Estimates, from a fitted model

Columns: ML-estimated second-order elastic constant C11 [gigapascals]; ML-estimated polycrystalline shear modulus [GPa]
TiCu2O4 | 241, 52
LuTlFe (P-62m) | 121, 36
Na3Zn2NCl4 | 51, 15
Mo3Sb3.98Te3.02 | 164, 58
Sr(AsO3)2 (#205) | 256, 60
KCaF3 (Pm-3m) | 113, 28
Al23Pd23Pt54 | 318, 80